cubic ScPt3(100) on top of fcc gold(110), coincidence cell 4; ML-r2SCAN+rVV10 (remark: this method failed a lab check); separation work: 3.26 J/m2
tantalum nitride (10-11) [P-62m] on top of D03 LaMg3(111); ML-r2SCAN+rVV10 (remark: this method failed a lab check); separation work: 2.51 J/m2
orthorhombic strontium pyroniobate (010) on top of hexagonal molybdenum ditelluride (0001); ML-r2SCAN+rVV10 (remark: this method failed a lab check); separation work: 0.36 J/m2
orthorhombic La3TaO7(110) on top of monoclinic CaGa4O7(20-1); ML-r2SCAN+rVV10 (remark: this method failed a lab check); separation work: 1.91 J/m2
Cmcm Pd3S(001) on C2221 Y3TaO7(100), fit 2; ML-r2SCAN+rVV10 (remark: this method failed a lab check); separation work: 1.36 J/m2
P4/mmm FeNi(101) on Cmc21 Mg2PN3(100); ML-r2SCAN+rVV10 (remark: this method failed a lab check); separation work: 1.69 J/m2
hexagonal lanthanum(0001) on top of cubic sodium chloride (110); ML-r2SCAN+rVV10 (remark: this method failed a lab check); separation work: 0.59 J/m2
α-Th(100) on top of fcc gold(111); ML-r2SCAN+rVV10 (remark: this method failed a lab check); separation work: 3.26 J/m2